Surrogate-model predictions

Formula, Case, Method, Stabilization energy of the pair in Li_Hf(-3) + Cu_i(+2) → Li_Hf–Cu_i(-1) [eV]
monoclinic HfO2, complex of substitutional lithium on the hafnium sublattice and a copper interstitial, ML-HSE06, 2.9